a-Al0.76Li0.24O1.26 by ML-r2SCAN with HSE06's shift (remark: a learned potential made the glass; this method failed a lab check) → estimated Tauc gap 5.56 eV
amorphous Al56As31Ge13 oxide by ML-r2SCAN with HSE06's shift (remark: a learned potential made the glass; this method failed a lab check) → estimated Tauc gap 4.66 eV
a-Si0.36Te0.44Se0.2 by ML-r2SCAN with HSE06's shift (remark: a learned potential made the glass; this method failed a lab check) → estimated Tauc gap 1.47 eV
a-AlSiBaOxNy (Al:Si:Ba = 55:38:7, O:N = 60:40) by ML-r2SCAN with HSE06's shift (remark: a learned potential made the glass; this method failed a lab check) → estimated Tauc gap 4.92 eV
a-Ge0.25Sb0.19Se0.21S0.35 by ML-r2SCAN with HSE06's shift (remark: a learned potential made the glass; this method failed a lab check) → estimated Tauc gap 1.33 eV
a-Ge0.39Te0.25S0.36 by ML-r2SCAN with HSE06's shift (remark: a learned potential made the glass; this method failed a lab check) → estimated Tauc gap 0.89 eV
a-HfZrSrOxNy (Hf:Zr:Sr = 52:41:7, O:N = 43:57) by ML-r2SCAN with HSE06's shift (remark: a learned potential made the glass; this method failed a lab check) → estimated Tauc gap 2.98 eV
a-In0.62Al0.23Si0.15O1.575 by ML-r2SCAN with HSE06's shift (remark: a learned potential made the glass; this method failed a lab check) → estimated Tauc gap 2.95 eV